Estimated by a model fitted to DFT

{"compound": "wurtzite GaN", "system": "1NN complex of substitutional Fe on the Ga site with Cl at an interstitial site", "method": "ML-predicted HSE06", "E_B (neutral) [eV]": 1.02}
{"compound": "α-Al2O3", "system": "nearest-neighbour pair of the Zr_Al substitutional defect and the Sn_Al substitutional defect", "method": "ML-HSE06", "binding energy (positive if they attract) (between neutral defects) [eV]": 2.07}